Task: estimate the ML-HSE06 with spin–orbit coupling result for the junction between Ga₀.₅In₀.₅As and Al₀.₅Ga₀.₅P grown on AlAs(110) (remark: this method failed a lab check).
Answer: conduction band discontinuity ΔEc (positive if higher in the second layer) 0.32 eV

Task: estimate the ML-r2SCAN meta-GGA result for SrTi₃InHgGe₂Au (P4mm).
Answer: ωp 2.50 eV

Q: What does ML-r²SCAN+U give for LaIrSe₂O₈ (C2) (T/K = 300)?
A: The κL (isotopically pure) is 1.93 W/m·K.

Task: estimate the ML-r²SCAN+D3 result for amorphous Si18Sb4Te78 (remark: a learned potential made the glass).
Answer: formation energy 0.06 eV per atom

Task: estimate the ML-r2SCAN meta-GGA result for Fr2EuF5 (C2/m).
Answer: conduction-band effective mass 39 m0

Task: estimate the ML-r2SCAN meta-GGA result for the interface between BiTa and a-ZrO₂ (remark: a learned potential made the glass; this method failed a lab check).
Answer: eWF 4.28 eV

Task: estimate the ML-RPBE result for the (10-10) face of Ru₃CoTb₂ (P6₃/mmc).
Answer: hydrogen adsorption energy calculated with the RPBE functional -0.74 eV

Task: estimate the ML-r²SCAN+rVV10 with HSE06 band edges result for a hexagonal Nb₃S₄(11-20)/rhombohedral Al₂O₃(01-12) Schottky contact (remark: this method failed a lab check).
Answer: Ec − EF at the interface 4.35 eV

Task: estimate the ML-r²SCAN+rVV10 with HSE06 band edges result for a C15 ZrW₂(100)/zinc-blende AlN(111)A Schottky contact (remark: this method failed a lab check).
Answer: Ec − EF at the interface 1.44 eV

Task: estimate the ML-r²SCAN+rVV10 with HSE06 band edges result for Pm-3m PbTiO3(100) on I41/a SrWO4(001).
Answer: valence band discontinuity ΔEv (positive if higher in the film) 2.46 eV

Q: What does ML-r²SCAN+rVV10 give for the (001) face of C₇H₇NO₅Nb (P-1)?
A: The γ_surf is 0.18 J/m2.

Task: estimate the ML-r²SCAN with hybrid band edges result for amorphous Lu0.7Ca0.3O1.35 on Si (remark: a learned potential made the glass; this method failed a lab check).
Answer: ΔEc (insulator minus the semiconductor) 1.57 eV